Surrogate-model predictions for materials that may not exist (not first-principles results)

We ran ML-r2SCAN on HfZrRh<sub>2</sub>Bi<sub>2</sub> (Pm) (at 300 K) and found that its κ<sub>L</sub> (isotopically pure) is 9.1 W m⁻¹ K⁻¹.

When Sc4GaN2S (P-6m2) is calculated with ML-r2SCAN, the resistivity ρ at 300 K is 31.5 μΩ cm.

When Be<sub>6</sub>GeSi<sub>4</sub>O<sub>12</sub> (I-43m) is calculated with ML-HSE06, the clamped-ion dielectric permittivity ε(∞) is 3.15.

When Bi(0001) deposited on K-ended KMgF<sub>3</sub>(001) is calculated with ML-r²SCAN+rVV10 with HSE06 band edges, the Schottky barrier to the conduction band is 5.53 eV.

When the MnPS<sub>3</sub>(001) [C2/m]/Ta<sub>2</sub>AlC(0001) [P6<sub>3</sub>/mmc] interface is calculated with ML-r²SCAN+rVV10 (remark: this method failed a lab check), the interfacial work of separation is 2.83 J m-2.

When the (211) surface of Sr<sub>5</sub>Ge<sub>3</sub> (I4/mcm) is calculated with ML-r2SCAN, the specific surface energy is 0.65 J m-2.

When the O<sub>Br</sub> defect in Nb<sub>3</sub>SBr<sub>7</sub> (P3m1) is calculated with ML-HSE06 (remark: further charges may be stable), the (0/1-) level relative to the valence band maximum is 1.22 eV.

We ran ML-r²SCAN with hybrid band edges on a 4H-SiC channel with an Y<sub>0.6</sub>Ca<sub>0.4</sub>O<sub>1.3</sub> dielectric (remark: a learned potential made the glass; this method failed a lab check) and found that its band offset CBM(Y<sub>0.6</sub>Ca<sub>0.4</sub>O<sub>1.3</sub>) − CBM(4H-SiC) is -0.31 eV.

We ran ML-r2SCAN on NdAl(BO3)2 (R-3) and found that its average LTC at 300 K excluding isotope scattering, from r2SCAN Boltzmann transport calculations is 6.0 W m⁻¹ K⁻¹.

When SrLaAgTeS<sub>2</sub> (Cmcm) is calculated with ML-r²SCAN+rVV10 (remark: without LO-TO splitting), the highest-frequency Γ mode without LO–TO splitting is 253 cm-1.

We ran ML-HSE06 on TlMn<sub>2</sub>O<sub>4</sub> (I4<sub>1</sub>/amd) and found that its CBM effective mass is 1.02 m_e.

When Zn<sub>6</sub>BBi<sub>2</sub> (Fm-3m) is calculated with ML-r2SCAN, the formation energy per atom is 0.24 eV atom⁻¹.

When Ba2In7Ag6Au4 (P4mm) is calculated with ML-r2SCAN, the modulus of rigidity is 17.9 GPa.

When amorphous Te<sub>0.53</sub>Mg<sub>0.33</sub>Ta<sub>0.14</sub>O<sub>1.74</sub> is calculated with an ML model of a learned potential, the density is 4.86 g/cm3.

We ran ML-r2SCAN on amorphous Si56Al27Zn9Sr8 oxide (remark: a learned potential made the glass) and found that its zero-frequency dielectric constant is 6.08.

We ran an ML model of the study of adsorption in HSE06+D4 (starting from r²SCAN+rVV10's structures) on the (001) surface of CsNaCdCl<sub>4</sub> (P2<sub>1</sub>/m) and found that its CO adsorption energy (HSE06+D4) is -0.13 eV.